Estimates, from a fitted model

Table. ML-estimated bandgap [eV].
AlInAs$_2$ = 1.6
RbSrNi$_2$I$_7$ = 1.8
Cd2ZrHfSiO8 = 4.6
Sr0.23Pb0.77S = 1.3
Ca$_3$Mn$_{1.8}$S$_{0.2}$O$_7$ = 1.6
KY$_5$C$_2$Cl$_{10}$ = 2.1
RbAlS$_2$ = 4.6
Tl$_{1.8}$K$_{0.2}$TeS$_3$ (Pnma, orthorhombic) = 1.7
Zr$_2$N$_2$Te = 1.6
Fe$_{0.96}$Mo$_{0.04}$Se = 0.8
Pr$_{1.75}$La$_{0.25}$Zr$_2$O$_7$ = 4.8
Mn$_{0.94}$Ni$_{0.06}$S$_2$ = 1.7
Rb$_{0.8}$Na$_{0.2}$H = 4.5